ML-DFT (r2SCAN) gives TiPdZn (P6<sub>3</sub>/mmc, no. 194) a vib. free energy (100 K) of 26 meV/atom. ML-r²SCAN+U predicts that KMg(CO<sub>3</sub>)Cl (P1, no. 1) has a vib. free energy (100 K) of 79 meV/atom. ML-DFT (r2SCAN) gives lanthanum oxyfluoride (LaOF) (R-3m, no. 166) a vib. free energy (100 K) of 44 meV/atom. ML-r²SCAN+U gives AuVO<sub>4</sub> (Pnma, no. 62) a vib. free energy (100 K) of 69 meV/atom. ML-DFT (r2SCAN) predicts that LiInAl<sub>4</sub>S<sub>8</sub> (F-43m, no. 216) has a vib. free energy (100 K) of 48 meV/atom. ML-r²SCAN+rVV10 predicts that Na<sub>4</sub>WSe<sub>4</sub>S (P2<sub>1</sub>/c, no. 14) has a vib. free energy (100 K) of 21 meV/atom. ML-DFT (r2SCAN) gives rubidium azide (RbN<sub>3</sub>) (I4/mcm, no. 140) a vib. free energy (100 K) of 84 meV/atom. ML-DFT (r2SCAN) predicts that Cs<sub>2</sub>Te(CO<sub>3</sub>)<sub>2</sub>Au<sub>2</sub> (I4<sub>1</sub>/amd, no. 141) has a vib. free energy (100 K) of 68 meV/atom. ML-DFT (r2SCAN) predicts that Li<sub>3</sub>Mg<sub>2</sub>ZnAs<sub>3</sub> (P3m1, no. 156) has a vib. free energy (100 K) of 37 meV/atom. ML-DFT (r2SCAN) gives Mn<sub>2</sub>TeO<sub>5</sub> (C2/c, no. 15) a vib. free energy (100 K) of 64 meV/atom. ML-DFT (r2SCAN) gives Zn2AlPN4 (I-4) a vib. free energy (100 K) of 91 meV/atom. ML-DFT (r2SCAN) gives Zn16Sn8O31Se (P4/mmm) a vib. free energy (100 K) of 58 meV/atom.